a-SiO₂/a-HfO₂ (oxide layer: 75% Ga + 25% Tb) by ML-r²SCAN (remark: a learned potential made the glass; this method failed a lab check; the HfO2 is largely crystalline) => ΔVth -0.05 V
H₃₆I₁₅N₁₅O₄ (space group P1̄, No. 2) by ML-r²SCAN+rVV10 => mh* 2.4 m0
Sc₃OsO (space group Pm3̄m, No. 221) by ML-r²SCAN+rVV10 => G 65 GPa
In₀.₁₈₇₅Al₀.₇₅Ga₀.₀₆₂₅As₀.₃₇₅P₀.₆₂₅/Hg₀.₅Zn₀.₅Se heterostructure, pseudomorphic on GaAs(110) by ML-HSE06 + spin-orbit coupling (remark: this method failed a lab check) => conduction band offset ΔEc (positive if lower in In₀.₁₈₇₅Al₀.₇₅Ga₀.₀₆₂₅As₀.₃₇₅P₀.₆₂₅) -1.0 eV
CaSbS2Br (space group Pnma) by ML-r²SCAN+rVV10 => estimated Eg 2.0 eV
Ga₂NbRh₉ (space group P4/mmm, No. 123), paired Nb-on-Ga and Ga-on-Nb antisites, charge: 0 by ML-r²SCAN => antisite pair formation energy (nearby sites) 0.0 eV
amorphous Mo43Zr35Y22 oxide by ML-r²SCAN (remark: a learned potential made the glass) => zero-frequency dielectric constant 18
amorphous Zn42P24Sn21W13 oxide by ML-r²SCAN (remark: a learned potential made the glass) => zero-frequency dielectric constant 11
Ag₂MnGeS₄ (space group Pmn2₁, No. 31) by ML-r²SCAN and PBEsol+U => ε(0) 10
interface between Cd and BAs(110) by ML-r²SCAN => interfacial energy per unit area (γ_int) 1.1 J m⁻²
RuAl₄ (space group C2/c, No. 15) by ML-HSE06 => estimated Eg 0.0 eV
Nb₅Sn₂Ge (space group I4/mcm, No. 140) by ML-r²SCAN => G 86 GPa